Machine-learning estimates, not calculations

estimated r2SCAN+rVV10 gives body-centered tetragonal In(001) covered by trigonal ZrTe$_{2}$(0001) a work of separation of 0.5 J/m².